| Formula | Space group | Case | Functional | Remark | Result |
|---|---|---|---|---|---|
| orthorhombic ordered MgTe0.75Se0.25 | Pmn21 | tellurium-on-selenium antisite defect | ML-r2SCAN+rVV10 with HSE06 band edges | further charges may be stable | (0/1+) defect level above the top of the valence band 0.1 eV |
| tetragonal lanthanum copper oxysulfide (001)/wurtz-stannite copper zinc silicon sulfide (010) interface | - | - | ML-r2SCAN+rVV10 | this method failed a lab check | work of interfacial separation 0.9 J m-2 |
| antifluorite magnesium silicide (111)/cubic silicon(100) heterostructure, fit 3 | - | - | ML-r2SCAN+rVV10 with HSE06 band edges | - | valence band offset (Mg2Si relative to Si) 0.1 eV |
| RhTa2Pt | P42/mmc | - | ML-r²SCAN | - | ΔE_f -0.6 eV/atom |